| crystal | space group | case | theory | remark | result |
|---|---|---|---|---|---|
| amorphous Nb54Si46 oxide | - | - | ML-r2SCAN | a learned potential made the glass | low-frequency dielectric constant 10.2 |
| C14H8CuN8 | Cc, #9 | point defect V(Cu) | ML-r²SCAN with HSE06 band edges | further charges may be stable | (-/0) CTL above the VBM 2.14 eV |
| Mo2As3Te2 | P3m1, #156 | - | ML-r²SCAN+rVV10 | - | estimated energy gap 0.04 eV |
| amorphous La49Ga33Al18 oxide | - | - | ML-r²SCAN+rVV10 | a learned potential made the glass | formation energy per atom -3.11 eV per atom |
| amorphous germanium-tellurium-sulfur (29 at.% Ge, 17 at.% Te and 54 at.% S) | - | - | ML-r²SCAN+D3 | a learned potential made the glass | formation energy per atom -0.19 eV per atom |
| AgMn(IO3)4 | P-1 | - | ML-HSE06 | - | ε∞ 4.00 |
| Mg6PdGa2 | P-62m, #189 | - | ML-r2SCAN | - | incompressibility 56 GPa |
| Na4CdOF4 | P4/nmm, #129 | - | ML-HSE06 | - | estimated energy gap 2.09 eV |
| Na4Sn2TeSeS4 | P-62m | - | ML-r²SCAN+rVV10 | without LO-TO splitting | highest optical phonon frequency at Γ 339 cm⁻¹ |
| CuC5NH5Cl3 | P-1 | - | ML-HSE06 | - | estimated energy gap 2.84 eV |
| Ir2H10CdCl4P2(010) surface | P2_1/c, #14 | from the bulk band edges | ML-HSE06 | - | VBM depth below vacuum 7.04 eV |
| Ba4FeOs2O12 | R-3m, #166 | - | ML-PBEsol+U | - | ε∞ 8.7 |